Predictions of a model fitted to DFT for known or invented materials (not calculations)

formula & space group & theory & cohesive energy with spin-orbit coupling [eV/atom] \\
\hline
tetragonal PtRh$_2$Pd & P4/mmm, #123 & ML-r2SCAN meta-GGA & 4.91 \\